* amorphous Se<sub>54</sub>As<sub>29</sub>Sb<sub>17</sub>: ML-r²SCAN+D3 (remark: a learned potential made the glass) estimated bandgap without tail states 1.6 eV
* amorphous Ge37Si29S34: ML-HSE06 (remark: a learned potential made the glass) estimated bandgap without tail states 1.9 eV
* amorphous Mg50Si32Ta18 oxynitride with 23% N: ML-r²SCAN (remark: a learned potential made the glass) estimated E<sub>g</sub> including tail states 3.2 eV
* amorphous As16Ge10Ga7S67: ML-HSE06 (remark: a learned potential made the glass) estimated bandgap without tail states 2.7 eV
* amorphous S<sub>47</sub>As<sub>34</sub>Ga<sub>11</sub>Se<sub>8</sub>: ML-r²SCAN+D3 (remark: a learned potential made the glass) estimated bandgap without tail states 1.8 eV
* amorphous Mg47La37Si16 oxide: ML-HSE06 (remark: a learned potential made the glass) estimated E<sub>g</sub> including tail states 5.0 eV
* amorphous Te<sub>46</sub>Ge<sub>36</sub>Se<sub>18</sub>: ML-HSE06 (remark: a learned potential made the glass) estimated bandgap without tail states 1.4 eV
* amorphous La<sub>0.73</sub>Si<sub>0.27</sub>O<sub>x</sub>N<sub>y</sub> (N/(N+O) = 0.09): ML-r²SCAN (remark: a learned potential made the glass) estimated E<sub>g</sub> including tail states 3.5 eV